Estimated by a model fitted to DFT

Crystal & Method & Remark & Work of separation [J/m²] \\
\hline
Ba(110)/YVO$_{4}$(100) interface & surrogate r²SCAN+rVV10 & this method failed a lab check: a work of adhesion's change between two substrates & 1.23 \\
Pm-3m ThTe(110) on Cmcm ScGe2(021) & surrogate r²SCAN+rVV10 & - & 2.04 \\
P4/mmm MnPt(110) on Fm$\bar{3}$m PbSe(110) & surrogate r²SCAN+rVV10 & this method failed a lab check: work of separation & 1.43 \\
P6$_{3}$/mmc Ru(0001) on P4/nmm LaCuOS(101) & surrogate r²SCAN+rVV10 & this method failed a lab check: work of separation & 1.96 \\